Source of all values: a machine-learned model estimating the named method's output, not calculations or measurements. Some random noise has been added.

Question: For Co at an interstitial site at an interface site in the HfGe2/Si(001) stack (remark: an idealized interface), what is the best-site segregation energy (interface minus semiconductor interior) in estimated r2SCAN? Answer: -2.19 eV.
In the case of substitutional N on the Si site at the interface that Si(111) forms with Pt2Sn3 (relaxed from COD 1522860) (remark: an idealized interface), the dopant segregation energy (best interface site relative to the semiconductor interior, negative if the interface is preferred) from estimated r2SCAN is -1.3 eV.
Evaluating the interface segregation energy for one Zn atom in place of a host Si atom at the interface of amorphous Al0.6Ti0.4O1.7 on Si(001) (remark: an idealized interface; a learned potential made the glass) with estimated r2SCAN gives -0.22 eV.
Our estimated r2SCAN estimate of the segregation energy (final minus initial energy as the dopant leaves the semiconductor interior for the best interface site) for a single Ru interstitial where Pd meets Si(111) (remark: an idealized interface) is about -1.7 eV.
The estimated r2SCAN interfacial segregation energy for NbNi3 on Si(111) with the Ge_Si substitutional defect at the interface (remark: an idealized interface) is -0.4 eV.
Our estimated r2SCAN estimate of the best-site segregation energy (interface minus semiconductor interior) for a single Al interstitial at the interface of amorphous ScTaO4 on SiGe(001) (remark: an idealized interface; a learned potential made the glass) is -4.2 eV.
Using estimated r2SCAN, we find that the interface segregation energy (referenced to the dopant inside the semiconductor, negative if the best interface site attracts it) for substitutional As on the Si site sitting between the NbCrN film and the Si(001) surface (remark: an idealized interface) is about -1.3 eV.
The estimated r2SCAN functional places the segregation energy per atom (most stable interface position minus a position inside the semiconductor) for Al on the Si sublattice at the interface that SiGe(001) forms with Cr3Ge (A15) (remark: an idealized interface) at about -1.10 eV.
